Learned estimates of DFT results for materials that may not exist

compound  symmetry  functional  r2SCAN-calculated gap in the absence of spin-orbit effects [eV]
Ba3MgSc4P4H8  P1  ML-r²SCAN  0.96
orthorhombic Cs3InBr6  Fddd  ML-r²SCAN  3.22
monoclinic CsZr2(PO3F)2(PO4)F2  P2/c  ML-r²SCAN  5.20
C15H13ClN4O2  P-1  ML-r²SCAN  2.71
tetragonal Y3Al6V4BO25  I-4  ML-r²SCAN  3.22
rhombohedral Al2MoO6  R32  ML-r²SCAN  2.01
tetragonal ordered In0.8Ga0.2I  I4/m  ML-r²SCAN  1.35
orthorhombic Li2GeSiS4  Pmn2_1  ML-r²SCAN  2.32